Zr6CRh2(103) (space group #136) was studied in ML-DFT-r2SCAN, where its WF equals 3.54 eV.
Within ML-DFT-r2SCAN, HfAl(221) (space group #221) is found to have a surface energy per unit area of 1.69 J/m2.
Within ML-DFT-r2SCAN, SrMnOSe (space group P63mc) (at 300 K) is found to have a lattice thermal conductivity without isotope scattering of 5.3 W/mK.
S on N's site in C28H16Cu2FeN12 (space group P-1) was studied in ML-DFT-HSE06 (remark: further charges may be stable), where its E(+1/0) - E_VBM equals 1.16 eV.
ScIn3O6 (space group R3) was studied in ML-DFT-r2SCAN, where its κL (avg., isotopically pure, 300 K, r2SCAN-BTE) equals 11.6 W/mK.
Ca2FeTa2O8 (space group #61) was studied in ML-DFT-HSE06, where its ε∞ equals 3.93.
amorphous La53Sn47 oxide was studied in ML-r²SCAN+rVV10 (remark: a learned potential made the glass), where its mass density equals 6.34 g cm⁻³.
Within ML-DFT-r2SCAN, Ag2ZnSnO4(110) (space group #82) is found to have a surface energy per unit area of 0.85 J/m2.